Machine-learning estimates, not calculations

Task: estimate the ML-DFT-HSE06 result for Sn replacing Ga adjacent to Ba replacing Ga (Sn_Ga–Ba_Ga) in wurtzite GaN.
Answer: association energy for Ba_Ga⁻ + Sn_Ga⁺ ⇌ (Ba_Ga–Sn_Ga)⁰ (positive means attraction) 0.42 eV

Task: estimate the ML-predicted DFT-HSE06 result for Lu on Hf's site next to interstitial O in monoclinic HfO2 (P21/c) (remark: shallow levels aren't counted).
Answer: donor level (+/0) above E_v 1.19 eV

Q: What does surrogate DFT-HSE06 give for C on Al's site next to Se on O's site in α-Al2O3 (R-3c) (remark: shallow levels aren't counted)?
A: The double acceptor level (-/2-) above E_v is 6.01 eV.

Task: estimate the surrogate DFT-HSE06 result for an interstitial Cu atom adjacent to an interstitial C atom (Cu_i–C_i) in diamond cubic Si.
Answer: association energy for neutral pair from neutral constituents (positive means attraction) 1.4 eV

Q: What does surrogate DFT-HSE06 give for K on C's site next to Sn on C's site in 3C-SiC (F-43m) (remark: shallow levels aren't counted)?
A: The donor level (+/0) above E_v is 1.27 eV.

Task: estimate the surrogate DFT-HSE06 result for W on Zr's site next to interstitial Co in monoclinic ZrO2 (P21/c).
Answer: association energy for W_Zr⁻ + Co_i⁻ + e⁻ ⇌ (W_Zr–Co_i)³⁻ (positive means attraction) 0.83 eV

Task: estimate the ML-predicted DFT-HSE06 result for Zn on Al's site next to Zr on Al's site in wurtzite AlN (P63mc).
Answer: association energy for Zn_Al⁻ + Zr_Al⁺ ⇌ (Zn_Al–Zr_Al)⁰ (positive means attraction) 0.67 eV